Estimates, from a fitted model

# ML-estimated Debye characteristic temperature [K]
Al2S (aluminum sulfide) | 465
HfTaP (hafnium tantalum phosphide) | 353
CeCo6P4 (cerium cobalt phosphide) | 490
MoCu1.773Nd0.197 | 330
SiW5C2 | 392
intermetallic Bi0.7PdPb1.3 | 152
TmPt3P | 224
Li0.88Ta3O0.14N3.86 | 433
Ce0.95La0.05Cd | 165
Sr2Cu2Mn2OI2 | 186
intermetallic Ga2PdRu | 357
intermetallic TiZn6Fe | 353
intermetallic Hf5Re24 | 297
AlBTi (Cmcm, #63) | 823
intermetallic TiPd2Mo (Im-3m, #229) | 337
P3O (Im-3, #204) | 337
BiIr2Se4 (bismuth iridium selenide) (P4/nnc, #126) | 204
KMg4P3 (potassium magnesium phosphide) | 386
Li5CoCl7 (lithium cobalt chloride) | 324
Mo4Ga2O8 | 420
TmNi3As3 (thulium nickel arsenide) (P63/mmc, #194) | 310
ZrRuIrH (zirconium ruthenium iridium hydride) | 321
BeSiAs2 (I-42d, #122) | 456
Sr2Cd2Sb3 | 200